an ML model of a dielectric-dependent hybrid + SOC predicts that LaAlO3/LaAl0.5In0.5O3 on K0.5Na0.5Ta0.75Nb0.25O3(001) (remark: this method failed a lab check) has a hole barrier from the first layer into the second of 0.19 eV.
an ML model of a dielectric-dependent hybrid + SOC gives PbTiO3/NaNbO3 on Ca0.5Pb0.5Zr0.5Ge0.5O3(001) (remark: this method failed a lab check) a hole barrier from the first layer into the second of 1.11 eV.
an ML model of a dielectric-dependent hybrid + SOC predicts that the junction between β-Y₂O₃ and β-(Al₀.₂₅Ga₀.₇₅)₂O₃, strained to β-Ga₂O₃ (2̄01) (remark: this method failed a lab check) has a hole barrier from the first layer into the second of 0.09 eV.
an ML model of a dielectric-dependent hybrid + SOC gives the junction between β-(Al₀.₃₇₅Ga₀.₆₂₅)₂O₃ and β-Al₀.₅In₀.₂₅Ga₁.₂₅O₃, strained to β-In₀.₂₅Ga₁.₇₅O₃ (2̄01) (remark: this method failed a lab check) a hole barrier from the first layer into the second of -0.18 eV.
an ML model of a dielectric-dependent hybrid + SOC gives the junction between β-AlGaO₃ and β-(Al₀.₇₅In₀.₂₅)₂O₃, strained to β-Al₁.₂₅In₀.₅Ga₀.₂₅O₃ (001) (remark: this method failed a lab check) a hole barrier from the first layer into the second of 0.18 eV.
an ML model of a dielectric-dependent hybrid + SOC gives Ba0.5Pb0.5HfO3/Ba0.5Pb0.5ZrO3 on NdScO3(001) (remark: this method failed a lab check) a hole barrier from the first layer into the second of -0.07 eV.
an ML model of a dielectric-dependent hybrid + SOC predicts that the junction between β-(In₀.₂₅Ga₀.₇₅)₂O₃ and β-(Al₀.₃₇₅Ga₀.₆₂₅)₂O₃, strained to β-AlIn₀.₂₅Ga₀.₇₅O₃ (2̄01) (remark: this method failed a lab check) has a hole barrier from the first layer into the second of 0.44 eV.
an ML model of a dielectric-dependent hybrid + SOC predicts that PbTiO3/CaZrO3 on K0.5Na0.5TaO3(001) (remark: this method failed a lab check) has a hole barrier from the first layer into the second of 1.53 eV.
an ML model of a dielectric-dependent hybrid + SOC gives the junction between β-Al₀.₅In₀.₂₅Ga₁.₂₅O₃ and β-(Al₀.₆₂₅Ga₀.₃₇₅)₂O₃, strained to β-AlIn₀.₅Ga₀.₅O₃ (010) (remark: this method failed a lab check) a hole barrier from the first layer into the second of 0.17 eV.
an ML model of a dielectric-dependent hybrid + SOC predicts that β-Al1.25In0.25Ga0.5O3/β-Al0.5In0.25Ga1.25O3 on β-Ga2O3(001) (remark: this method failed a lab check) has a hole barrier from the first layer into the second of -0.28 eV.
an ML model of a dielectric-dependent hybrid + SOC gives the junction between La₀.₅Bi₀.₅Sc₀.₇₅In₀.₂₅O₃ and PbTi₀.₅Ge₀.₅O₃, strained to SrTiO₃ (001) (remark: this method failed a lab check) a hole barrier from the first layer into the second of -0.05 eV.
an ML model of a dielectric-dependent hybrid + SOC gives PbTiO3/KNb0.25Sb0.75O3 on KNb0.25Sb0.75O3(001) (remark: this method failed a lab check) a hole barrier from the first layer into the second of 1.61 eV.
an ML model of a dielectric-dependent hybrid + SOC predicts that the junction between SrSnO₃ and BaZrO₃, strained to Ba₀.₅Ca₀.₅ZrO₃ (001) (remark: this method failed a lab check) has a hole barrier from the first layer into the second of -0.21 eV.
an ML model of a dielectric-dependent hybrid + SOC gives β-Al0.75In0.25GaO3/β-Al0.25In0.5Ga1.25O3 on β-Ga2O3(010) (remark: this method failed a lab check) a hole barrier from the first layer into the second of -0.13 eV.
an ML model of a dielectric-dependent hybrid + SOC predicts that the junction between β-Al₁.₂₅In₀.₂₅Ga₀.₅O₃ and β-(Al₀.₇₅Ga₀.₂₅)₂O₃, strained to β-Al₀.₅In₀.₂₅Ga₁.₂₅O₃ (010) (remark: this method failed a lab check) has a hole barrier from the first layer into the second of -0.01 eV.
an ML model of a dielectric-dependent hybrid + SOC gives NaSbO3/Sr0.5Ca0.5ZrO3 on PbHf0.75Sn0.25O3(001) (remark: this method failed a lab check) a hole barrier from the first layer into the second of 0.04 eV.
an ML model of a dielectric-dependent hybrid + SOC predicts that the junction between PbSn₀.₇₅Ti₀.₂₅O₃ and Ba₀.₅Pb₀.₅HfO₃, strained to Ba₀.₅Sr₀.₅HfO₃ (001) (remark: this method failed a lab check) has a hole barrier from the first layer into the second of 0.13 eV.
an ML model of a dielectric-dependent hybrid + SOC gives the junction between AgNbO₃ and PbZr₀.₅Hf₀.₅O₃, strained to SrTiO₃ (001) (remark: this method failed a lab check) a hole barrier from the first layer into the second of 0.02 eV.
an ML model of a dielectric-dependent hybrid + SOC predicts that the junction between CaSnO₃ and KTa₀.₇₅Nb₀.₂₅O₃, strained to BiGaO₃ (001) (remark: this method failed a lab check) has a hole barrier from the first layer into the second of -0.58 eV.
an ML model of a dielectric-dependent hybrid + SOC gives the junction between Ba₀.₅Ca₀.₅SnO₃ and LaAl₀.₇₅Sc₀.₂₅O₃, strained to KTaO₃ (001) (remark: this method failed a lab check) a hole barrier from the first layer into the second of -0.79 eV.
an ML model of a dielectric-dependent hybrid + SOC predicts that the junction between PbTiO₃ and NaNbO₃, strained to SrTiO₃ (001) (remark: this method failed a lab check) has a hole barrier from the first layer into the second of 1.28 eV.
an ML model of a dielectric-dependent hybrid + SOC predicts that the junction between β-Al₀.₅In₀.₅GaO₃ and β-AlGaO₃, strained to β-Ga₂O₃ (010) (remark: this method failed a lab check) has a hole barrier from the first layer into the second of 0.22 eV.
an ML model of a dielectric-dependent hybrid + SOC predicts that La0.5Bi0.5Ga0.5In0.5O3/La0.5Bi0.5ScO3 on CaHf0.5Sn0.5O3(001) (remark: this method failed a lab check) has a hole barrier from the first layer into the second of -0.15 eV.
an ML model of a dielectric-dependent hybrid + SOC gives the junction between La₀.₅Y₀.₅ScO₃ and SrTiO₃, strained to SrSn₀.₅Ti₀.₅O₃ (001) (remark: this method failed a lab check) a hole barrier from the first layer into the second of -0.32 eV.
an ML model of a dielectric-dependent hybrid + SOC gives the junction between SrSnO₃ and PbHfO₃, strained to K₀.₅Ag₀.₅NbO₃ (001) (remark: this method failed a lab check) a hole barrier from the first layer into the second of -1.46 eV.
an ML model of a dielectric-dependent hybrid + SOC gives the junction between K₀.₅Na₀.₅TaO₃ and AgTaO₃, strained to KTaO₃ (001) (remark: this method failed a lab check) a hole barrier from the first layer into the second of -0.64 eV.
an ML model of a dielectric-dependent hybrid + SOC gives the junction between NaSbO₃ and NaTaO₃, strained to KTaO₃ (001) (remark: this method failed a lab check) a hole barrier from the first layer into the second of -0.36 eV.
an ML model of a dielectric-dependent hybrid + SOC predicts that La0.5Bi0.5Al0.75Sc0.25O3/KTa0.75Sb0.25O3 on LaScO3(001) (remark: this method failed a lab check) has a hole barrier from the first layer into the second of 0.48 eV.
an ML model of a dielectric-dependent hybrid + SOC predicts that the junction between β-AlGaO₃ and β-(Al₀.₇₅In₀.₂₅)₂O₃, strained to β-Al₀.₇₅Ga₁.₂₅O₃ (2̄01) (remark: this method failed a lab check) has a hole barrier from the first layer into the second of -0.23 eV.
an ML model of a dielectric-dependent hybrid + SOC gives SrZrO3/SrHf0.5Sn0.5O3 on Sr0.5Pb0.5Hf0.75Ti0.25O3(001) (remark: this method failed a lab check) a hole barrier from the first layer into the second of 0.19 eV.
an ML model of a dielectric-dependent hybrid + SOC gives the junction between β-Al₀.₅In₀.₅GaO₃ and β-Al₁.₂₅In₀.₅Ga₀.₂₅O₃, strained to β-Ga₂O₃ (010) (remark: this method failed a lab check) a hole barrier from the first layer into the second of 0.35 eV.
an ML model of a dielectric-dependent hybrid + SOC predicts that the junction between Ba₀.₅Pb₀.₅Zr₀.₅Hf₀.₅O₃ and KTa₀.₇₅Nb₀.₂₅O₃, strained to SrHfO₃ (001) (remark: this method failed a lab check) has a hole barrier from the first layer into the second of 0.41 eV.